Surrogate-model predictions

formula	method	remark	result
CoAl(111)/V2AlC(0001)	ML-estimated r²SCAN+rVV10	-	ideal work of separation (W_sep) 5.2 J m-2
NbIr3(110)/Pd3Te2(010)	ML-estimated r²SCAN+rVV10	-	ideal work of separation (W_sep) 3.6 J m-2
Hf(10-10)/KCl(100)	ML-estimated r²SCAN+rVV10	this method failed a lab check: work of separation	ideal work of separation (W_sep) 0.6 J m-2
Pt2Te3(0001)/MgO(100)	ML-estimated r²SCAN+rVV10	this method failed a lab check: work of separation	ideal work of separation (W_sep) 0.3 J m-2
CuAl(10-1)/PdHg(101)	ML-estimated r²SCAN+rVV10	-	ideal work of separation (W_sep) 2.5 J m-2
Ta(110) in contact with IrO2(110)	ML-estimated r²SCAN+rVV10	this method has passed no lab check, and failed one on pairs that react	separation work 5 J m-2
CdSnAs2(110)/IrAs3(110)	ML-estimated r²SCAN+rVV10	-	ideal work of separation (W_sep) 1.6 J m-2
La(111) in contact with N-terminated ε-TaN-type TaN(11−21)	ML-estimated r²SCAN+rVV10	this method has passed no lab check, and failed one on pairs that react	separation work 3.1 J m-2
ZrS(001)/Co2Si(100)	ML-estimated r²SCAN+rVV10	-	ideal work of separation (W_sep) 3 J m-2
Ti6O(10-10)/Mo5Ge3(100)	ML-estimated r²SCAN+rVV10	-	ideal work of separation (W_sep) 4.6 J m-2
trigonal GeO2(10-11)/zinc-blende BN(110)	ML-estimated r²SCAN+rVV10	-	ideal work of separation (W_sep) 1.5 J m-2
Pbcn W2C(010) on Pmmn Cu3Al(100)	ML-estimated r²SCAN+rVV10	-	ideal work of separation (W_sep) 4 J m-2
In(101) on Mo2N(101) (anti-anatase structure)	ML-estimated r²SCAN+rVV10	this method has passed no lab check, and failed one on pairs that react	separation work 2.2 J m-2
LaSn3(100)/In(101)	ML-estimated r²SCAN+rVV10	-	ideal work of separation (W_sep) 1.3 J m-2
TaS2(0001)/LuPO4(100)	ML-estimated r²SCAN+rVV10	this method failed a lab check: work of separation	ideal work of separation (W_sep) 0.3 J m-2
HfTe3(001)/NaI(100)	ML-estimated r²SCAN+rVV10	this method failed a lab check: work of separation	ideal work of separation (W_sep) 0.2 J m-2